ML estimates (not first-principles results):

formula; space group; case; theory; remark; result
GaRhO₃; R3̄; -; ML-HSE; -; predicted band gap 3.42 eV
ML BiOBr in contact with Ca₂N; -; -; ML-r²SCAN+rVV10 with HSE06 band edges; this method failed a lab check; Ec − EF at the interface -0.67 eV
Sc₂AlP; Amm2; neutral P vacancy defect (VP), in the phosphorus-rich limit; ML-r²SCAN; -; formation enthalpy 3.99 eV
GaP/Al0.5625Ga0.4375As0.6875P0.3125 on InAs(001); -; -; ML-HSE06+SOC; this method failed a lab check; valence band step from the second layer to the first layer 0.16 eV